Machine-learning estimates, not calculations

V2AlC(0001) (P63/mmc)/KLaS2(0001) (R-3m) was studied in surrogate r2SCAN+rVV10 (remark: this method failed a lab check: work of separation), where its work of separation W_sep equals 0.4 J/m2.
Within surrogate r2SCAN+rVV10, P4/nmm BiOF(001) on R-3c LaAlO3(10-14) is found to have a work of separation W_sep of 0.9 J/m2.
Nb(100) (Im-3m)/K2PtCl4(001) (P4/mmm) was studied in surrogate r2SCAN+rVV10 (remark: this method failed a lab check: work of separation), where its work of separation W_sep equals 2.2 J/m2.
Ibam SiS2(010) on I4/mmm Ca2ZnN2(001) was studied in surrogate r2SCAN+rVV10, where its work of separation W_sep equals 0.3 J/m2.
Within surrogate r2SCAN+rVV10, CoGe(110) (C2/m)/TiAl3(112) (I4/mmm) is found to have a work of separation W_sep of 3.3 J/m2.
RbNdO2(0001) (R-3m)/HfO2(101) (P42/nmc) was studied in surrogate r2SCAN+rVV10, where its work of separation W_sep equals 0.5 J/m2.
Within surrogate r2SCAN+rVV10, R-3m Bi2Se3(0001) on P-3m1 ZrS2(0001) is found to have a work of separation W_sep of 0.2 J/m2.
Y2C(10-14) (R-3m)/TaGe2(10-11) (P6222) was studied in surrogate r2SCAN+rVV10, where its work of separation W_sep equals 2.8 J/m2.
Within surrogate r2SCAN+rVV10, ZrSiO4(110) (I41/amd)/ZnF2(100) (P42/mnm) is found to have a work of separation W_sep of 2.2 J/m2.
Within surrogate r2SCAN+rVV10, Sn(110) (I41/amd)/SrMg2Bi2(0001) (P-3m1) (remark: this method failed a lab check: work of separation) is found to have a work of separation W_sep of 0.7 J/m2.
Ru(0001) on Si-ended RuSi(111) (caesium chloride structure) was studied in surrogate r2SCAN+rVV10 (remark: this method has passed no lab check, and failed one on pairs that react), where its work of separation W_sep equals 4.6 J/m2.
YAg(111) (Pm-3m)/Os(0001) (P63/mmc) was studied in surrogate r2SCAN+rVV10, where its work of separation W_sep equals 3.4 J/m2.
Within surrogate r2SCAN+rVV10, TaSi2(0001) (P6422)/Al(100) (Fm-3m) is found to have a work of separation W_sep of 3 J/m2.
SmRh(111) (Pm-3m)/PdHg(111) (P4/mmm) was studied in surrogate r2SCAN+rVV10, where its work of separation W_sep equals 2.9 J/m2.
Within surrogate r2SCAN+rVV10, PdAs2(100) (Pa-3)/Fe(100) (Im-3m) is found to have a work of separation W_sep of 2.8 J/m2.
TaO2(110) (P42/mnm)/MgB9N(10-11) (R-3m) was studied in surrogate r2SCAN+rVV10 (remark: this method failed a lab check: work of separation), where its work of separation W_sep equals 2.6 J/m2.